Values estimated by a neural network (not simulated directly).

compound & space group & functional & remark & κ_L,min [W m-1 K-1] \\
\hline
Ca2Ir2As2B & C2/m, monoclinic & ML-r2SCAN & probably metallic, and in good metals electrons carry most of the heat & 0.69 \\
Zn5Se4Po & P3m1, trigonal & ML-r2SCAN+rVV10 & - & 0.54 \\
BaSn(AsO4)2 & P-3, trigonal & ML-r2SCAN & - & 0.9 \\
Mn2Te3S & Pm & ML-r2SCAN+rVV10 & probably metallic, and in good metals electrons carry most of the heat & 0.40 \\
Sn5Al & Cmmm, orthorhombic & ML-r2SCAN & probably metallic, and in good metals electrons carry most of the heat & 0.39 \\
Ag2NiSnS4 & P1, triclinic & ML-r2SCAN & - & 0.53 \\
TcHf2O6 & Cm & ML-r2SCAN+U & - & 1.4 \\
La4Mn13ZnFe2Cu & I422 & ML-r2SCAN & probably metallic, and in good metals electrons carry most of the heat & 0.70 \\
La(OH)2F & Pnma, orthorhombic & ML-r2SCAN+rVV10 & - & 1.1 \\
Fe2OsAl & P4/nmm, tetragonal & ML-r2SCAN & probably metallic, and in good metals electrons carry most of the heat & 1.2 \\
Cr2SnAsO8 & Cmmm, orthorhombic & ML-r2SCAN+U & probably metallic, and in good metals electrons carry most of the heat & 2.0 \\
NbRu3 & Imm2, orthorhombic & ML-r2SCAN & probably metallic, and in good metals electrons carry most of the heat & 1.2 \\
Sr18Ti2Cu3Te6 & P4/nmm & ML-r2SCAN & probably metallic, and in good metals electrons carry most of the heat & 0.37 \\
LaZn13 & Fm-3c, cubic & ML-r2SCAN & probably metallic, and in good metals electrons carry most of the heat & 0.9 \\
LaYNi2As2 & P-3m1 & ML-r2SCAN & probably metallic, and in good metals electrons carry most of the heat & 0.82 \\
Bi2SnS4 & Fdd2, orthorhombic & ML-r2SCAN+rVV10 & - & 0.43 \\